Surrogate-model predictions for materials that may not exist (not simulated directly):

| Formula | Space group | Case | Functional | Remark | Result |
|---|---|---|---|---|---|
| triclinic Re3Se4F | P-1, #2 | vanadium-on-rhenium substitution | an ML model of the study of a defect (r2SCAN+rVV10, against HSE06's band edges) | further charges may be stable | ΔHf of the defect at EF = E_VBM + Eg/2 in its most favorable growth limit 1.6 eV |
| a-ZnO-In2O3-Al2O3 (molar ratio 63.9:18.4:17.7) | - | - | ML-r²SCAN | a learned potential made the glass | DC dielectric constant 12 |
| junction between β-AlIn0.25Ga0.75O3 and β-AlGaO3, pseudomorphic on β-Ga2O3(−201) | - | - | an ML model of a dielectric-dependent hybrid+SOC | this method failed a lab check | valence-band edge of β-AlIn0.25Ga0.75O3 above that of β-AlGaO3 0.1 eV |
| junction between GaAs and GaP, pseudomorphic on GaAs(001) | - | - | ML-HSE06+SOC | this method failed a lab check | valence-band edge of GaAs above that of GaP 0.3 eV |
| monoclinic Ca6La15C48F10 | Cm, #8 | - | ML-r2SCAN+rVV10 | - | B0 108 GPa |
| a-WO3-La2O3 (molar ratio 83.7:16.3) | - | - | ML-r2SCAN+rVV10 | a learned potential made the glass | Young's modulus 41 GPa |
| a-Te54Se25Sb21 | - | - | ML-r2SCAN+D3 | a learned potential made the glass | formation energy 0.0 eV per atom |
| tetragonal rhodium palladium silicide Rh2PdSi2 | P4/mbm, #127 | rhodium vacancy (Vac(Rh)) diffusion, path: the easiest | ML-r2SCAN on a learned potential's paths | - | activation energy for migration 2.1 eV |
| tetragonal intermetallic Mg3Sn2Al2 | P4, #75 | - | ML-r²SCAN | - | estimated E_gap 0.0 eV |
| tetragonal Ba2Pd3BAl4 | P-4m2, #115 | - | ML-r²SCAN | - | plasma energy ħω_p 3.8 eV |
| orthorhombic iron iridium palladium oxide Fe2Ir2PdO | Fddd, #70 | - | ML-r²SCAN | - | estimated E_gap 0.0 eV |
| tetragonal intermetallic HfVPd14 | P4/mmm, #123 | - | ML-GGA-PBEsol | - | bulk resistivity at room temperature 21 uOhm cm |